# A fitted model's guesses for known or invented materials (not first-principles results)

At the ML-HSE06 level, Y2Bi12NiIrO24 (R-3) shows a predicted band gap of 1.6 eV. According to an ML model of the study of adsorption in HSE06 (starting from r2SCAN's structures), a (101)-oriented tetragonal Ti2NbBi surface (P4/mmm) has a hybrid-DFT (HSE06) adsorption energy for *S of -3.5 eV. According to ML-r2SCAN+rVV10, glassy Ta–Si–Ti–O (14 at.% Ta, 9.6 at.% Si, 7.4 at.% Ti and 69 at.% O) (remark: a learned potential made the glass) has a formation energy of -3.1 eV atom⁻¹. At the ML-HSE06 with spin–orbit coupling level, the GaP/In0.25Al0.75As0.375P0.625 interface, pseudomorphic on AlAs(110) (remark: this method failed a lab check) shows an Ev(GaP) - Ev(In0.25Al0.75As0.375P0.625) of 0.3 eV. According to ML-r2SCAN, monoclinic Li6H7Os2Cl7 (Cm) has a formation enthalpy of -1.1 eV atom⁻¹. At the ML-r2SCAN with HSE06's shift level, amorphous Sb30Te60Se10 (remark: a learned potential made the glass; this method failed a lab check) shows a predicted Tauc gap of 0.6 eV. According to an ML model of the study of a defect (r2SCAN, against HSE06's band edges), interstitial H in Zn4SeS3 (R3m) (remark: further charges may be stable) has a ΔHf of the defect at EF = E_VBM + Eg/2 in its most favorable growth limit of 2.2 eV. According to ML-r2SCAN, orthorhombic MnAlNi14 (Amm2) has a formation enthalpy of -0.1 eV atom⁻¹. At the ML-r2SCAN+rVV10 level, a (010)-oriented orthorhombic Mg2SrAs4 surface (Cmc21) (from the bulk band edges) shows a valence band maximum below the vacuum level of 4.2 eV. According to ML-r2SCAN, monoclinic AlIn4Ga3Ag8Te16 (P21) has a bulk elastic modulus of 42 GPa. According to ML-r2SCAN, the (210) surface of Mo6Co6C (Fd-3m) has a work function of 4.3 eV. At the ML-r2SCAN level, the (10-10) surface of Ti5Ga3O (P63/mcm) shows a work function of 4.6 eV.